Neural-network predictions for possibly hypothetical materials.

Compound	Symmetry	System	Theory	Remark	Result
lithium barium rhenium nitride (LiBa₂ReN₄)	P2₁/m	Y_Li	ML-HSE06	further charges may be stable	transition level above valence band (+1/0) 2.79 eV
ML WSSe (Se side down)/Ag(111)	-	-	ML-r2SCAN+rVV10	-	unrelaxed work of separation 0.61 J/m²
O₆Sn₂TeZn	Fm3̄m	(311) surface, from the bulk band edges	ML-HSE06	-	ionization potential 5.89 eV
In6B	C2/m	-	ML-r2SCAN	-	plasma frequency 6.46 eV
magnesium tungsten oxide (Mg₃WO₆)	R3̄	(21̄1̄3) surface, from the bulk band edges	ML-HSE06	-	ionization potential 7.97 eV
Cd2SSe	P-4m2	Cd migration by the vacancy mechanism, charge: 2, path: the easiest	ML-r2SCAN+rVV10 on a learned potential's paths	-	migration barrier 0.81 eV
intermetallic HfNiSn	F4̄3m	C_Sn	ML-HSE06	further charges may be stable	transition level above valence band (+1/0) 0.09 eV
Fd-3m HfMo2(111) on P63mc BeO(0001)A	-	-	ML-r2SCAN+rVV10	this method failed a lab check	work of separation 2.95 J/m²
junction between Al₀.₃₇₅Ga₀.₆₂₅As₀.₀₆₂₅Sb₀.₉₃₇₅ and In₀.₆₂₅Al₀.₁₂₅Ga₀.₂₅As₀.₂₅P₀.₇₅ grown on InAs₀.₀₆₂₅P₀.₉₃₇₅(001)	-	-	ML-HSE06 with spin–orbit coupling	this method failed a lab check	hole barrier from the first layer into the second 0.93 eV
junction between CdS₁₋ₓSeₓ (x = 0.5) and InAs₁₋ₓSbₓ (x = 0.0625) grown on AlSb(001)	-	-	ML-HSE06 with spin–orbit coupling	this method failed a lab check	electron barrier from the first layer into the second -0.38 eV
In₂Mo₃O₂₁Sr₂V₃	Pbcn	-	ML-r2SCAN	-	electron effective mass 11.2 m_e
Cr₂FeGa₃Rh₃V₃	F4̄3m	-	ML-r2SCAN	-	predicted band gap 0.00 eV